ML estimates for possibly hypothetical materials (not calculations)

Task: estimate the ML-r²SCAN, from the Fermi surface result for CoMnN2 in P-6.
Answer: mean plasma frequency 1.94 eV

Q: What does ML-r²SCAN give for BNb$_5$Pt$_3$Rh$_2$ in #187?
A: The plasma frequency is 3.77 eV.

Q: What does ML-r²SCAN give for AsGa$_2$In$_4$ in #65?
A: The plasma frequency is 6.50 eV.

Q: What does ML-r²SCAN give for La2FeSi3 in R-3?
A: The plasma frequency is 1.34 eV.